Properties predicted by machine learning for known or invented materials (not simulated directly):

| crystal | theory | remark | energy of formation from the elements [eV per atom] |
|---|---|---|---|
| amorphous Fe–Ti–B–P alloy (76 at.% Fe, 5 at.% Ti, 4 at.% B and 15 at.% P) | ML-r2SCAN | a learned potential made the glass | -0.11 |